Task: estimate the ML-hybrid DFT (HSE06) result for C vacancy in C14H12B2O4 [P21/c] (remark: further charges may be stable).
Answer: trap level Et − Ev (0/−1) 3.36 eV

Task: estimate the ML-r²SCAN+rVV10 with HSE06 band edges result for Zr on Ho's site in CsHoCdTe3 [Cmcm] (remark: further charges may be stable; 4f levels left out).
Answer: trap level Et − Ev (0/−1) 1.97 eV

Task: estimate the ML-r²SCAN with HSE06 band edges result for As on S's site in Cd4GeS6 [Cc] (remark: further charges may be stable).
Answer: trap level Et − Ev (0/−1) 1.11 eV

Task: estimate the ML-hybrid DFT (HSE06) result for the V_Te defect in ordered ZnTe₀.₅Se₀.₅ [I4̄2d] (remark: further charges may be stable).
Answer: trap level Et − Ev (0/−1) 1.77 eV

Task: estimate the ML-hybrid DFT (HSE06) result for B on Ge's site in CdMgGe2P4 [I-4] (remark: further charges may be stable).
Answer: trap level Et − Ev (0/−1) 0.16 eV

Task: estimate the ML-r²SCAN+rVV10 with HSE06 band edges result for the P_S defect in elemental sulfur (S) [P3₁21] (remark: further charges may be stable).
Answer: trap level Et − Ev (0/−1) 1.38 eV

Task: estimate the ML-hybrid DFT (HSE06) result for Co on Sr's site in Sr3GeO5 [P4/ncc] (remark: further charges may be stable).
Answer: trap level Et − Ev (0/−1) 3.45 eV

Task: estimate the ML-hybrid DFT (HSE06) result for Ga on Sn's site in SnSeS [P3m1] (remark: further charges may be stable).
Answer: trap level Et − Ev (0/−1) 0.57 eV

Task: estimate the ML-r²SCAN+rVV10 with HSE06 band edges result for the Ni_Al defect in AgHg₂AlTe₄ (silver mercury aluminum telluride) [I4̄2m] (remark: further charges may be stable).
Answer: trap level Et − Ev (0/−1) 0.38 eV

Task: estimate the ML-hybrid DFT (HSE06) result for the Br_Se defect in Al1 Cu2 S2 Se2 Si1 [C2] (remark: further charges may be stable).
Answer: trap level Et − Ev (0/−1) 1.79 eV

Q: What does ML-r²SCAN with HSE06 band edges give for the C_As defect in Al4 As4 Cd1 Se1 [R3m] (remark: further charges may be stable)?
A: The trap level Et − Ev (0/−1) is 0.09 eV.

Task: estimate the ML-hybrid DFT (HSE06) result for the N_O defect in ordered Ga₀.₅Al₁.₅O₃ [P1̄] (remark: further charges may be stable).
Answer: trap level Et − Ev (0/−1) 2.99 eV